Estimates, from a fitted model

Columns: ML-estimated forbidden gap [eV]; ML-estimated thermal conductivity κ [W/m·K]
YSrClO2: 5.61, 3.5
Cs2AgBi0.6Sb0.4Br6: 2.15, 0.33
Li1.92Rb0.08PrO3: 4.18, 2.3
KTa3(IrO6)2: 1.59, 3.2
In1.5Zn0.5O3: 3.09, 9
HfMn2In4GeTe12: 0.73, 0.8
Hg0.8Ca0.2Ga2O4 [No. 82]: 3.13, 2.6
Cr0.09Si0.91Se: 1.52, 2.3
Ce0.94Eu0.06O1.925: 3.15, 9
CsPb0.9Te0.1Cl3 [Pnma]: 2.58, 0.32
Na3O3PSe [No. 114]: 4.29, 1.4
Lu2ZnSe4: 1.86, 2.1
Zr0.04Zn0.96O: 3.37, 15
RbEuF3: 3.03, 1.9
Li0.93Zn0.1Ge1.9Ga0.07N3 [No. 36]: 3.74, 16
BaY2Te3.92Ce0.08: 1.41, 1.0
CsSbSe2O8: 4.03, 1.8
B1.95Al0.05O3 [P3121]: 5.65, 7.3
Cr0.04Sb1.96Te2Se: 0.33, 0.8
LaGdNO2: 2.27, 2.6
BaNaY2AlO6: 5.60, 1.8
CsGa3Se5: 2.72, 0.9
Ce0.97La0.03O1.95: 3.24, 10
SrTb2PdO5: 2.42, 2.2